# Values estimated by a neural network for known or invented materials (not first-principles results)

Q: What does ML-hybrid DFT (HSE06) give for Ba₂Ti₃S₈ [C2/m, no. 12]?
A: The predicted band gap with spin-orbit coupling is 1.56 eV.

Task: estimate the ML-r2SCAN+rVV10 result for FeSc₂Te₄ [P2/m, no. 10].
Answer: predicted band gap with spin-orbit coupling 0.07 eV

Q: What does ML-hybrid DFT (HSE06) give for La₂SnSe₄ [R3̄m, no. 166]?
A: The predicted band gap with spin-orbit coupling is 1.65 eV.

Q: What does ML-hybrid DFT (HSE06) give for MoGe2N4 [Pnma]?
A: The predicted band gap with spin-orbit coupling is 1.80 eV.

Q: What does ML-DFT (r2SCAN) give for La12YbInCu9Ge4 [C2/m]?
A: The predicted band gap with spin-orbit coupling is 0.00 eV.

Task: estimate the ML-hybrid DFT (HSE06) result for IrTeS₂ [P1, no. 1].
Answer: predicted band gap with spin-orbit coupling 0.86 eV

Task: estimate the ML-DFT (r2SCAN) result for PtV₆Cl₁₀ [P1̄, no. 2].
Answer: predicted band gap with spin-orbit coupling 0.95 eV

Task: estimate the ML-r2SCAN+U result for BaAmNiO₄ [I4mm, no. 107].
Answer: predicted band gap with spin-orbit coupling 0.08 eV